{"formula": "InxGa1−xAs (x = 0.625)–Al0.5625Ga0.4375As0.4375Sb0.5625 heterointerface, strained to In0.5625Ga0.4375As (001)", "xc": "ML-HSE06 with spin–orbit coupling", "remark": "this method failed a lab check", "VBO (first layer relative to the second layer) [eV]": -0.18}
{"formula": "InxAl1−xP (x = 0.375)–In0.875Ga0.125As0.6875P0.3125 heterointerface, strained to InP (110)", "xc": "ML-HSE06 with spin–orbit coupling", "remark": "this method failed a lab check", "VBO (first layer relative to the second layer) [eV]": -0.53}
{"formula": "In0.25Ga0.75As0.0625Sb0.9375–AlAs1−xSbx (x = 0.375) heterointerface, strained to GaSb (001)", "xc": "ML-HSE06 with spin–orbit coupling", "remark": "this method failed a lab check", "VBO (first layer relative to the second layer) [eV]": 0.63}
{"formula": "Si0.875Ge0.03125Sn0.09375–Si1−xGex (x = 0.6875) heterointerface, strained to Si0.5Ge0.5 (001)", "xc": "ML-HSE06 with spin–orbit coupling", "remark": "this method failed a lab check", "VBO (first layer relative to the second layer) [eV]": -0.30}
{"formula": "GaAs0.5625P0.125Sb0.3125/GaAs0.9375Sb0.0625 on Ge(110)", "xc": "ML-HSE06 with spin–orbit coupling", "remark": "this method failed a lab check", "VBO (first layer relative to the second layer) [eV]": 0.31}
{"formula": "ZnSe–InxAl1−xSb (x = 0.5) heterointerface, strained to In0.5Ga0.5P (001)", "xc": "ML-HSE06 with spin–orbit coupling", "remark": "this method failed a lab check", "VBO (first layer relative to the second layer) [eV]": -1.95}
{"formula": "InxGa1−xN (x = 0.1875)–AlxGa1−xN (x = 0.0625) heterointerface, strained to In0.0625Ga0.9375N (0001)", "xc": "ML-HSE06 with spin–orbit coupling", "remark": "this method failed a lab check", "VBO (first layer relative to the second layer) [eV]": 0.25}
{"formula": "CdTe–CdSe1−xTex (x = 0.625) heterointerface, strained to InP (001)", "xc": "ML-HSE06 with spin–orbit coupling", "remark": "this method failed a lab check", "VBO (first layer relative to the second layer) [eV]": 0.29}